{"formula": "cubic Cs(110) deposited on GaSe(0001) [P-6m2]", "xc": "ML-r²SCAN+rVV10 with HSE06 band edges", "remark": "this method failed a lab check", "ΦBn [eV]": 0.27}
{"formula": "interface of In0.125Al0.5625Ga0.3125N with Al0.75In0.25N, coherently strained to (0001)-oriented GaN", "xc": "ML-HSE06 + spin-orbit coupling", "remark": "this method failed a lab check", "conduction band lineup (second layer measured from the first layer) [eV]": -0.18}
{"formula": "melt-quenched amorphous Al-Si-O-N (cation ratio Al:Si = 69:31, N/(N+O) = 0.07)", "xc": "ML-r²SCAN+rVV10", "remark": "a learned potential made the glass", "per-atom formation energy [eV/atom]": -2.96}
{"formula": "a-SiO2/a-HfO2 (oxide layer: 75% Ga + 25% Ce)", "xc": "ML-DFT (r2SCAN)", "remark": "a learned potential made the glass; this method failed a lab check; the HfO2 is largely crystalline", "Vt shift [V]": -0.109}
{"formula": "interface of Ca0.5Pb0.5Zr0.5Sn0.5O3 with BaSnO3, coherently strained to (001)-oriented KNbO3", "xc": "an ML model of a dielectric-dependent hybrid + spin-orbit coupling", "remark": "this method failed a lab check", "valence band lineup (first layer measured from the second layer) [eV]": 1.55}
{"formula": "RbCdCl3", "sg": "Pnma", "case": "(001) surface, from the bulk band edges", "xc": "ML-r²SCAN+rVV10", "ionisation energy [eV]": 7.58}
{"formula": "Sb(SO4)2", "sg": "P-3m1, no. 164", "xc": "ML-hybrid DFT (HSE06)", "estimated E_gap [eV]": 0.32}
{"formula": "strontium hafnium oxide (Sr3HfO5)", "sg": "P2/c, no. 13", "case": "(11-1) surface plane", "xc": "ML-DFT (r2SCAN)", "surface formation energy [J m⁻²]": 0.87}